LaPtSi (P2₁3) | ML-DFT-r2SCAN | vibrational free energy F_vib at T = 600 K: -183 meV per atom
Zr8InSn3Au2 (P4mm) | ML-DFT-r2SCAN | vibrational free energy F_vib at T = 600 K: -191 meV per atom
C30H28B2N2O4 (P-1) | ML-DFT-r2SCAN | vibrational free energy F_vib at T = 600 K: 141 meV per atom
MoN₃Sc (P2₁/m) | ML-DFT-r2SCAN | vibrational free energy F_vib at T = 600 K: -19 meV per atom
V8ZnHg3O24 (C2) | ML-r²SCAN+rVV10 | vibrational free energy F_vib at T = 600 K: -58 meV per atom
Cl₄CuNa₂ (Pnma) | ML-r²SCAN+rVV10 | vibrational free energy F_vib at T = 600 K: -177 meV per atom
Mg₅PoTe₄ (R3m) | ML-r²SCAN+rVV10 | vibrational free energy F_vib at T = 600 K: -191 meV per atom
CaNi₂Sn₂ (C2/m) | ML-DFT-r2SCAN | vibrational free energy F_vib at T = 600 K: -178 meV per atom
rubidium perchlorate (I4₁/a) | ML-DFT-r2SCAN | vibrational free energy F_vib at T = 600 K: -71 meV per atom
Ga₃Pd₂ (P3̄m1) | ML-DFT-r2SCAN | vibrational free energy F_vib at T = 600 K: -184 meV per atom
Mn2GaMo (R-3m) | ML-DFT-r2SCAN | vibrational free energy F_vib at T = 600 K: -143 meV per atom
Cu₂F₂Ra₂SSe (C222) | ML-DFT-r2SCAN | vibrational free energy F_vib at T = 600 K: -196 meV per atom
S₃SnTi (R3̄) | ML-r²SCAN+rVV10 | vibrational free energy F_vib at T = 600 K: -143 meV per atom
Ba₆S₄Te (Cmcm) | ML-r²SCAN+rVV10 | vibrational free energy F_vib at T = 600 K: -217 meV per atom
Ce3CuGeS7 (P63) | ML-DFT-r2SCAN | vibrational free energy F_vib at T = 600 K: -139 meV per atom
Ag₂BInSe₄ (I4̄) | ML-DFT-r2SCAN | vibrational free energy F_vib at T = 600 K: -186 meV per atom
Ba₃NiO₆Pt (C2/c) | ML-DFT-r2SCAN | vibrational free energy F_vib at T = 600 K: -96 meV per atom
AgAl₃As₂S₂ (P4̄m2) | ML-DFT-r2SCAN | vibrational free energy F_vib at T = 600 K: -120 meV per atom
RuZn (Pm3̄m) | ML-DFT-r2SCAN | vibrational free energy F_vib at T = 600 K: -153 meV per atom
AtBr3 (Cmc21) | ML-r²SCAN+rVV10 | vibrational free energy F_vib at T = 600 K: -271 meV per atom
NiCoY4S8 (F-43m) | ML-DFT-r2SCAN | vibrational free energy F_vib at T = 600 K: -132 meV per atom
Mn4O5 (I4/m) | ML-r²SCAN+U | vibrational free energy F_vib at T = 600 K: -52 meV per atom
BeMg₂Se₅Zn₂ (I4̄m2) | ML-r²SCAN+rVV10 | vibrational free energy F_vib at T = 600 K: -140 meV per atom
Ca2U2O7 (P-1) | ML-r²SCAN+U | vibrational free energy F_vib at T = 600 K: -75 meV per atom
CrO₄S (P2/m) | ML-r²SCAN+rVV10 | vibrational free energy F_vib at T = 600 K: 0 meV per atom
Eu2HfO5 (Pnma) | ML-DFT-r2SCAN | vibrational free energy F_vib at T = 600 K: -75 meV per atom
Pr2ZnRhO6 (P21/c) | ML-DFT-r2SCAN | vibrational free energy F_vib at T = 600 K: -70 meV per atom
AcNaOSe (P4/nmm) | ML-r²SCAN+U | vibrational free energy F_vib at T = 600 K: -157 meV per atom
YHF2 (Pnma) | ML-DFT-r2SCAN | vibrational free energy F_vib at T = 600 K: -25 meV per atom
O₅Ti₂Zr (Cmcm) | ML-r²SCAN+U | vibrational free energy F_vib at T = 600 K: -35 meV per atom
ScPtAs (F-43m) | ML-DFT-r2SCAN | vibrational free energy F_vib at T = 600 K: -157 meV per atom
AlBiCuTe₃ (Cmcm) | ML-r²SCAN+rVV10 | vibrational free energy F_vib at T = 600 K: -223 meV per atom